Task: estimate the ML-r2SCAN result for Ag5O2(AsO4)2 (No. 2).
Answer: predicted hydrostatic deformation potential of the gap (dE_g/dlnV) -0.43 eV

Q: What does ML-r²SCAN+U give for Cu3NiO6 (No. 166)?
A: The rms Fermi velocity ⟨v_F²⟩^(1/2) is 2.30 ×10⁵ m/s.

Q: What does ML-r²SCAN+U+rVV10 give for GaMgVBr6 (No. 149)?
A: The E(VB) − E(VB−1) in the spin channel of the valence-band maximum is 0.256 eV.

Task: estimate the ML-r2SCAN result for Mg8ZnGaRu (No. 35).
Answer: unscreened intraband plasma energy 4.09 eV

Q: What does ML-r²SCAN+rVV10 give for Y4As3Te (I4/mmm)?
A: The imaginary dielectric function ε2 (interband only) at 1 eV is 0.67.

Task: estimate the ML-r2SCAN result for YCo4Zr4 (P42/nmc).
Answer: mass density 7.11 g/cm3

Q: What does ML-r²SCAN with HSE06 band edges give for C_O in Ga4SiO8 (No. 12) (defect formation energy minimized over growth conditions) (remark: further charges may be stable)?
A: The defect formation energy of the 0 charge state for EF at the valence band edge is 4.61 eV.

Task: estimate the ML-r2SCAN result for ZrSc4Ag2SO5 (No. 35).
Answer: widest phononic band gap 2 cm^-1

Q: What does ML-r²SCAN shifted to the HSE06 gap give for In3RuO6 (No. 137)?
A: The photon energy hν at the 1 per micron onset of direct absorption is 1.82 eV.

Q: What does ML-r2SCAN give for La2Ga2Si (No. 71)?
A: The light transmittance τv of a 10 nm layer is 24.3 %.

Task: estimate the ML-r²SCAN+rVV10 result for Ca3GaSb (No. 12).
Answer: DOS at the Fermi level 0.301 per eV per atom

Task: estimate the ML-r2SCAN result for La2Zn4Ga3Sn (P-4m2).
Answer: elastic constant C44 43.3 GPa

Task: estimate the ML-r²SCAN+rVV10 result for Cs5Ba4Ta4O16 (No. 65).
Answer: wavelength of the dip in reflectivity 634 nm

Task: estimate the ML-r²SCAN+rVV10 result for cubic AuZn(111) deposited on hexagonal Ru(0001).
Answer: shortest interatomic distance across the interface 2.58 Å

Task: estimate the ML-r2SCAN result for Pa4As3S (No. 13).
Answer: density of states at the Fermi level 0.81 per eV per atom

Q: What does ML-r2SCAN give for RbZnCaH3S (No. 129)?
A: The modulus of elasticity in tension is 41.9 GPa.

Task: estimate the ML-r²SCAN with HSE06 band edges result for S_Ga in Cs2GaBS4 (No. 82) (defect formation energy minimized over growth conditions) (remark: further charges may be stable).
Answer: defect formation energy of the +1 charge state for EF at the valence band edge 0.74 eV

Task: estimate the ML-r2SCAN result for Sc3HfN4 (No. 65).
Answer: imaginary dielectric function ε2 (interband only) at 1 eV 0.532

Q: What does ML-r2SCAN give for Ra2Bi2O5 (No. 156) (T = 300 K)?
A: The median τ of heat-carrying phonons is 6.5 ps.

Task: estimate the ML-r²SCAN+rVV10 result for cubic TiIr3(110) deposited on trigonal MgI2(0001).
Answer: shortest interatomic distance across the interface 2.79 Å

Q: What does ML-r²SCAN+rVV10 give for BaSrMgP2 (No. 36)?
A: The transverse speed of sound is 2.78 km/s.

Q: What does ML-HSE06+D3 give for GaGeO3 (No. 148)?
A: The predicted band gap including spin-orbit coupling is 4.09 eV.

Task: estimate the ML-r2SCAN result for La2NiAuN (No. 123).
Answer: rms Fermi velocity ⟨v_F²⟩^(1/2) 4.90 ×10⁵ m/s

Q: What does ML-r²SCAN+rVV10 give for Hf3Mg18Sb6Pb (Fmm2)?
A: The magnetization M is 0.000 Bohr magnetons per atom.

Task: estimate the ML-r2SCAN result for YAs4 (No. 74).
Answer: imaginary dielectric function ε2 (interband only) at 2 eV 17.1

Task: estimate the ML-r²SCAN+rVV10 result for K3GaBi2 (Ibam).
Answer: vibrational free energy F_vib at T = 200 K -27.5 meV/atom

Task: estimate the ML-r2SCAN result for Sr2MgRh4Ge3 (No. 2).
Answer: imaginary dielectric function ε2 (interband only) at 2 eV 15.9

Q: What does ML-r²SCAN+rVV10 give for BH6CaF2O10Re2 (No. 2)?
A: The cohesive energy per atom is 4.94 eV/atom.

Q: What does ML-r2SCAN give for Ba2MgPt4Sb3 (No. 63)?
A: The average interband dielectric loss factor ε″ over the 800–2500 nm band is 24.0.

Q: What does ML-r²SCANh give for Be2HgZnS4 (No. 84)?
A: The mass density is 4.69 g/cm3.

Q: What does ML-r2SCAN give for ZrMn3 (R-3m)?
A: The elastic constant C44 is 67.4 GPa.

Task: estimate the ML-r2SCAN result for Ca5Y3Al5V2Ni2Ag3 (F-43m).
Answer: light transmittance τv of a 10 nm layer 28.7 %